Machine-learning estimates, not calculations

P42/mnm MgH2(100) on P63mc MgTe(10-10) by ML-r2SCAN+rVV10 => work per unit area to separate the interface into two free surfaces 0.39 J m⁻²
Cmce KO(110) covered by Pm-3m YPt3(110) by ML-r2SCAN+rVV10 (remark: this method failed a lab check: work of separation) => work per unit area to separate the interface into two free surfaces 1.18 J m⁻²
P42/mnm MgF2(100) covered by R-3m Ti8C5(01-12) by ML-r2SCAN+rVV10 (remark: this method failed a lab check: work of separation) => work per unit area to separate the interface into two free surfaces 0.94 J m⁻²
P63mc ZnS(10-10) [4H polytype] covered by I-42m Ag2ZnSnS4(110) by ML-r2SCAN+rVV10 => work per unit area to separate the interface into two free surfaces 0.62 J m⁻²
interface between Nb(110) and AlPO4(10−12) by ML-r2SCAN+rVV10 (remark: this method failed a lab check: a work of adhesion's change between two substrates) => reversible work per unit area to separate the interface into two free surfaces 1.97 J m⁻²
I41/amd Mo2N(101) covered by P-3m1 NiTe2(0001) by ML-r2SCAN+rVV10 => work per unit area to separate the interface into two free surfaces 2.52 J m⁻²
Pnma BaCO3(001) covered by Im-3m Ta(110) by ML-r2SCAN+rVV10 (remark: this method failed a lab check: work of separation) => work per unit area to separate the interface into two free surfaces 0.57 J m⁻²
F-43m ErAuSn(110) covered by Pm-3m ScRh3(111) by ML-r2SCAN+rVV10 (remark: this method failed a lab check: work of separation) => work per unit area to separate the interface into two free surfaces 3.25 J m⁻²
Fddd TiGe2(001) on Fm-3m NdSe(100) by ML-r2SCAN+rVV10 => work per unit area to separate the interface into two free surfaces 1.59 J m⁻²
Zn(0001) on GeO2(101) (rutile structure) by ML-r2SCAN+rVV10 (remark: this method failed a lab check: a work of adhesion's change between two substrates) => reversible work per unit area to separate the interface into two free surfaces 1.03 J m⁻²
Fddd TiSi2(001) on Cmcm ScSi(001) by ML-r2SCAN+rVV10 => work per unit area to separate the interface into two free surfaces 2.39 J m⁻²
Fm-3m BaSe(100) covered by I4/mmm Rb2HgO2(001) by ML-r2SCAN+rVV10 => work per unit area to separate the interface into two free surfaces 0.22 J m⁻²